# Estimates from a network trained on simulations for known or invented materials

[ML-r2SCAN with HSE06's shift] amorphous Al0.53Nb0.32Mg0.15Ox (remark: a learned potential made the glass; this method failed a lab check): predicted Tauc gap = 4.48 eV
[ML-hybrid DFT (HSE06)] wurtzite-stannite CdCu2GeSe4, Cu vacancy defect (Vac_Cu) (remark: further charges may be stable): transition level above valence band (0/-1) = 0.05 eV
[ML-DFT (r2SCAN)] Ca3Zn3Sn8 (C2/m): plasma frequency = 3.92 eV
[ML-r2SCAN+rVV10] amorphous Te0.82Ag0.09Sb0.09 (remark: a learned potential made the glass): density = 6.15 g/cm³
[ML-DFT (r2SCAN)] AlHg2CsO4 (Pmn21), (230) surface plane: ionization potential = 4.99 eV
[ML-r2SCAN+U] HgPbLi2F8 (C2/m): formation energy = -2.34 eV/atom
[ML-r2SCAN with HSE06 band edges] ErAs on 4H-SiC (000-1) (remark: this method failed a lab check; 4f levels left out): electron barrier = 2.74 eV
[ML-DFT (r2SCAN)] HfSc4N5 (I4), (001) surface plane: work function = 2.19 eV
[ML-DFT (r2SCAN)] amorphous silicon lanthanum oxynitride (Si0.66La0.34O0.915N0.61) (remark: a learned potential made the glass): formation energy = -2.43 eV/atom
[ML-HSE06+SOC] In0.25Ga0.75As0.6875Sb0.3125/InAlP (In content 81.25%) heterostructure on a (001) GaAs substrate (remark: this method failed a lab check): electron barrier from the first layer into the second = 0.23 eV
[ML-r2SCAN+rVV10] amorphous In53Mg26Zn21 oxide (remark: a learned potential made the glass): Young's modulus = 110 GPa
[ML-DFT (r2SCAN)] ScTi3Nb4 (Pmmm): shear modulus = 32.5 GPa